Rough figures, taken from calculations and perturbed at random.

Next is C on Al's site next to Ga on Al's site in α-Al2O3 (R-3c) (remark: C_Al–Ga_Al(-1) has rearranged away from the named sites), where approximate HSE06 hybrid DFT puts the pair binding energy (isolated defects minus complex) for C_{Al}^-1 + Ga_{Al}^0 ⇌ (C_{Al}-Ga_{Al})^-1 at 0.2 eV.
With the approximate r2SCAN meta-GGA functional, the migration barrier within the (0 0 1) plane for Na diffusing interstitially in corundum Al2O3 (q = +1) works out to about 2.86 eV.
For F on O's site next to Ti on Mg's site in MgO (Fm-3m), we find the approximate HSE06 hybrid DFT pair binding energy (isolated defects minus complex) for neutral pair from neutral constituents to be about 0.22 eV.
For the energy change on moving the impurity from bulk silicon to the interface of Tl in place of Ge or Si at the interface of Si0.5Ge0.5 on Si(001) (1.69×10¹⁴ per cm²) (remark: the alloy is an ordered stand-in), approximate r2SCAN meta-GGA yields about -0.22 eV.
